monoclinic LiBaNi(AsO4)2 [Cc] by ML-r²SCAN+U => mean electron effective mass 6.7 electron masses